Q: What does ML-r²SCAN on a learned potential's paths give for H migration by the interstitial mechanism in C26H30O10 (P-1) (charge: 1, path: the easiest)?
A: The migration barrier is 0.53 eV.

Q: What does ML-HSE06 give for Cl replacing O in PdNb₂O₆ (C2/c, no. 15) (remark: further charges may be stable)?
A: The (1+/0) defect level above the top of the valence band is 1.90 eV.

Q: What does ML-HSE06 give for S on Sn's site in SnS2 (P-3c1) (remark: further charges may be stable)?
A: The acceptor ionization energy (0/1−) is 2.08 eV.

Q: What does an ML model of a dielectric-dependent hybrid + SOC give for a SrTiO₃/PbHfO₃ heterostructure grown on SrGeO₃(001) (remark: this method failed a lab check)?
A: The conduction-band offset (PbHfO₃ minus SrTiO₃) is 0.22 eV.

Task: estimate the ML-r²SCAN+rVV10 with HSE06 band edges result for a V(110)/rutile-structured SnO₂(101) stack.
Answer: electron injection barrier -0.31 eV

Q: What does ML-r2SCAN give for a-Hf₁₄.₈Zr₁₀Y₆.₉Si₂.₈O₆₅.₅ (remark: a learned potential made the glass)?
A: The DC dielectric constant is 19.2.

Q: What does ML-r²SCAN+rVV10 with HSE06 band edges give for SrAs(101̄0) [P6̄2m] covered by NbAs(001) [I4₁md] (remark: this method failed a lab check)?
A: The electron injection barrier is -0.08 eV.

Task: estimate the ML-r²SCAN with HSE06 band edges result for Li replacing Zn in Zn₂OS (I4̄2d, no. 122) (remark: further charges may be stable).
Answer: acceptor ionization energy (0/1−) 0.55 eV